{"compound": "PtIn2 deposited on InGaP2 (110)", "method": "ML-r2SCAN meta-GGA", "interfacial energy [J/m²]": 0.9}
{"compound": "Ba2OTe (001) contacted by Ni2In3 (01-11)", "method": "ML-r2SCAN+rVV10 with HSE06 band edges", "remark": "this method failed a lab check", "n-type barrier height [eV]": 0.7}
{"compound": "B impurity in HCP Co at T = 600 K", "method": "ML-r2SCAN meta-GGA", "GB segregation free energy [eV]": -1.3}
{"compound": "Pd5B2 deposited on Ge (001)", "method": "ML-r2SCAN with HSE06 band edges", "remark": "this method failed a lab check", "n-type barrier height [eV]": 0.6}